{"formula": "SrSn3Te4", "sg": "Pm", "xc": "ML-r2SCAN+rVV10", "m_h [mₑ]": 0.220}
{"formula": "Er4AgS3 (211) surface", "sg": "P42/mnm, #136", "xc": "ML-r2SCAN meta-GGA", "WF [eV]": 2.93}
{"formula": "3C-SiC with an amorphous Al0.9Hf0.1O1.55 overlayer", "xc": "ML-r2SCAN with hybrid band edges", "remark": "a learned potential made the glass; this method failed a lab check", "conduction band offset (Al0.9Hf0.1O1.55 minus 3C-SiC) [eV]": 2.51}
{"formula": "amorphous silicon strontium calcium oxide (Sr/(Si+Sr+Ca) = 0.17, Ca/(Si+Sr+Ca) = 0.11)", "xc": "ML-r2SCAN+rVV10", "remark": "a learned potential made the glass", "ρ [g/cm^3]": 2.82}